This document contains no calculations or measurements, only machine-learned estimates of what each named method would give. Some random noise has been added.

For interstitial Cl bound to the dopant-decorated vacancy Zn4V in Ge (germanium), the trap binding energy (last interstitial only, all species neutral, positive if trapped) expected from ML-predicted HSE06 is 5.29 eV.
As for a Nb–Cr defect pair (Nb<sub>Si</sub>–Cr<sub>i</sub>) in diamond cubic Si (Fd-3m, cubic), the binding energy E<sub>b</sub> (neutral defects, positive = bound) with ML-predicted HSE06 comes out at 1.4 eV.
The value we adopt for the ML-predicted HSE06 trapping energy (energy released when the neutral cluster binds one more neutral interstitial) of the defect in diamond-cubic Ge (Fd-3m) made by adding the Cu_i defect to a vacancy with three In on neighbouring lattice sites is 1.7 eV.
The ML-predicted HSE06 functional places the pair binding energy (positive means attraction) for neutral pair from neutral constituents for Ba on Si's site next to Ti on Si's site in diamond cubic Si (Fd-3m) at about 2.56 eV.
According to ML-predicted HSE06, the binding energy (neutral pair from neutral constituents, positive if bound) for O on Ge's site next to P on Si's site in zinc-blende SiGe (F-43m, an ordered alloy) equals about 1.2 eV.
ML-predicted HSE06 | the defect in diamond cubic Si (Fd-3m) made by adding the Co interstitial to the dopant-decorated vacancy Be2V | capture energy (drop in energy on adding one neutral interstitial to the neutral cluster) | 2.2 eV
Density functional theory with ML-predicted HSE06 puts the binding energy of the added interstitial for the Ni interstitial attached to a dopant-vacancy complex of composition P2V in diamond cubic silicon (Fd-3m, No. 227) (remark: all defects neutral) at 3.4 eV.
Note on the vacancy-centred CAl2V cluster in α-germanium: overall cluster binding energy (all species neutral, positive when more stable than the fully separated parts) with ML-predicted HSE06 is about 0.87 eV.
With the ML-predicted HSE06 functional, the binding energy (positive if they attract) (between neutral defects) for a pair made of bismuth on the silicon site and nitrogen on the silicon site in zinc-blende Si0.5Ge0.5 (F-43m, No. 216, ordered mixed crystal) works out to 0.6 eV.
We consider one O atom in an interstitial position trapped by a monovacancy with two S substituted in its first shell in diamond-cubic Ge (Fd-3m), for which the ML-predicted HSE06 trap binding energy (last interstitial only, all species neutral, positive if trapped) is 2.0 eV.
This section concerns Pd on Ge's site next to Pd on Ge's site in diamond-cubic Ge (Fd-3m), whose pairing energy (energy released on pairing) for neutral pair from neutral constituents in ML-predicted HSE06 is 0.3 eV.
The ML-predicted HSE06 data give the binding energy E_b (> 0 is attractive) for neutral defects for the (W_Ge–Br_Si) defect complex in zinc blende SiGe (F4̄3m, No. 216, an ordered alloy) as 1.6 eV.
